Estimated by a model fitted to DFT

formula & method & remark & ideal work of separation [J m⁻²] \\
\hline
Ti$_5$Se$_4$ (110)/LuMg (100) junction & ML-estimated r2SCAN+rVV10 & - & 1.77 \\
Au (110)/Hf$_5$Ge$_3$ (10$\bar{1}$1) junction & ML-estimated r2SCAN+rVV10 & - & 3.63 \\
LaB$_6$ (111)/CoGa (110) junction & ML-estimated r2SCAN+rVV10 & - & 2.06 \\
Zr$_5$Al$_3$C (0001)/KErS$_2$ (0001) junction & ML-estimated r2SCAN+rVV10 & this method failed a lab check: work of separation & 1.05 \\